Values estimated by a neural network for materials that may not exist:

## triclinic Ba<sub>5</sub>Ta<sub>2</sub>Bi<sub>2</sub>S<sub>13</sub> in P1
ML-r2SCAN results
ε<sub>elec</sub> from r2SCAN: 7.70

## rhombohedral Ni<sub>6</sub>V<sub>2</sub>O<sub>9</sub> in R-3, neutral missing O atom, O-rich
ML-r2SCAN+U results
E<sub>f</sub>: 4.69 eV

## orthorhombic Cu<sub>24</sub>Al<sub>7</sub>Sb in Imm2
ML-r2SCAN results
shear modulus of elasticity: 55 GPa

## CsNa6Ir3Au2O7 in Fm-3m
ML-r2SCAN results
compression modulus: 73 GPa

## YB<sub>12</sub> in contact with AlN(000-1)
ML-r2SCAN with HSE06 band edges results
remark: this method failed a lab check
n-SBH: 1.39 eV

## Li10Au3Zn4GeAl2As10 in C222, (150) surface
ML-r2SCAN results
surface energy per unit area: 0.56 J/m^2

## triclinic FeTe<sub>4</sub>MoW in P-1
ML-r2SCAN+rVV10 results
heat of formation: -0.11 eV per atom

## non-crystalline lutetium silicon titanium oxide (Lu<sub>0.59</sub>Si<sub>0.33</sub>Ti<sub>0.08</sub>O<sub>1.705</sub>)
ML-r2SCAN+rVV10 results
remark: a learned potential made the glass
formation energy: -3.47 eV per atom